# Approximate values from a learned model for real and hypothetical materials

GaAs (F-43m), Ni on As's site, in the growth that favours it most by ML-r2SCAN with HSE06 band edges (remark: further charges may be stable) -> energy of defect formation with the Fermi level at the gap centre 1.90 eV